Lu7Cu2Te2 (Imm2) was studied in ML-r2SCAN, where its spin polarization of the current equals 13 %.